Machine-learning estimates for possibly hypothetical materials

ML-r2SCAN+rVV10 run on Bi16ZrY11Ba2 in I422, #97 finished: bulk modulus = 53 GPa
ML-r2SCAN+rVV10 run on CsBr4 in P1, #1 finished: rigidity modulus = 4.2 GPa
ML-r2SCAN+U run on Cr16Mn7O32 in P-1, #2 finished: predicted VBM–CBM gap = 1.6 eV
ML-r2SCAN run on SrY4Si2Rh3 in Imma, #74 (remark: without LO-TO splitting) finished: ω_max(Γ) = 303 1/cm
ML-r2SCAN run on non-crystalline Si0.62Y0.28Al0.1O1.55N0.17 (remark: a learned potential made the glass) finished: E_form = -3.0 eV per atom
ML-r2SCAN run on Sn2Pd2TaSc in Pmn2_1, #31 finished: rigidity modulus = 58 GPa
ML-r2SCAN+rVV10 run on Nb(110) on a Si2N2O(010) (sinoite structure) substrate (remark: this method failed a lab check) finished: separation work = 3.0 J/m^2
ML-r2SCAN+rVV10 with HSE06 band edges run on trigonal Sb2Te(0001) deposited on rhombohedral MgB9N(0001) (remark: this method failed a lab check) finished: n-type SBH = 1.1 eV
ML-r2SCAN run on Bi2Se3 in Cc, neutral Se vacancy, Se-rich finished: energy of formation = 1.5 eV
ML-r2SCAN with HSE06 band edges run on ZrO2 in Pbca, interstitial Ag, in the growth that favours it most (remark: further charges may be stable) finished: defect formation energy with EF halfway between the VBM and CBM = 5.2 eV
ML-r2SCAN run on Ge in W at 600 K finished: GB segregation free energy = -1.5 eV
ML-r2SCAN run on (1 0 0) GaZn5 surface in P4/mmm, #123 finished: work function φ = 4.2 eV
ML-r2SCAN+rVV10 run on CuTlSbSe3 in P2_1/m, #11 finished: predicted VBM–CBM gap = 0.0 eV
ML-r2SCAN run on SnGe5Si in P2221 finished: electron effective mass = 0.15 m0
ML-r2SCAN+rVV10 with HSE06 band edges run on tetragonal NbP(001) deposited on cubic AlP(111)A (remark: this method failed a lab check) finished: n-type SBH = 0.8 eV
ML-r2SCAN+rVV10 run on monoclinic Nb2Se3(10-1) on top of orthorhombic RuAs2(101) (remark: this method failed a lab check) finished: ideal work of separation (W_sep) = 0.9 J/m^2
ML-r2SCAN run on (1 0 0) Mg2GeTe4 surface in I-4, #82 finished: ionisation energy = 5.4 eV
ML-r2SCAN run on CuGd3SiS7 in P1, #1, at 300 K finished: isotope-pure lattice thermal conductivity (LTC) = 1.9 W m-1 K-1
ML-r2SCAN+U run on Zn3Fe2Te6O18 in P2_1/c, #14 finished: effective hole mass = 7 m0
ML-r2SCAN run on Ni3B deposited on AlN(10-10) finished: interface energy E_int = 2.4 J/m^2
ML-r2SCAN with HSE06's shift run on non-crystalline HfO2-CaO (molar ratio 94:6) (remark: a learned potential made the glass; this method failed a lab check) finished: predicted optical band gap Eg from the Tauc plot = 5.5 eV
ML-r2SCAN run on Ca4PtZn3 in Pmm2 finished: E_f = -0.5 eV per atom
ML-r2SCAN+rVV10 run on CdPSb2 in I-42d, #122 finished: bulk modulus = 47 GPa
ML-r2SCAN+rVV10 run on Th2CeMg3P6 in P-1, #2 finished: effective hole mass = 1.3 m0